- monoclinic YScSe3 (space group C2/m), Zr-on-Sc substitution: ML-r2SCAN+rVV10 with HSE06 band edges (remark: further charges may be stable) (+1/0) level relative to the valence band maximum 1.34 eV
- interface of AlAs0.5625P0.4375 with Al0.6875Ga0.3125As0.6875P0.3125, pseudomorphic on GaP(110): ML-HSE06 + spin-orbit coupling (remark: this method failed a lab check) VBO (first layer relative to the second layer) -0.29 eV
- α-RhBi4(110): ML-r²SCAN work function 3.97 eV
- monoclinic C8H24Br2N4 (space group P21/c): ML-r2SCAN+rVV10 estimated electronic band gap 5.41 eV
- tetragonal ScRu4P2 (space group P-4m2): ML-r²SCAN bulk modulus B 229 GPa
- hexagonal ScS2 (space group P63/mmc): ML-HSE estimated electronic band gap 1.08 eV
- InNdP2S6 (space group P21/c), (100) surface: ML-r2SCAN+rVV10 (remark: 4f levels left out) ionisation energy 6.05 eV
- KCuHgS2 (space group Pnnm): ML-r2SCAN+rVV10 (remark: without LO-TO splitting) highest Γ-point phonon frequency 381 cm^-1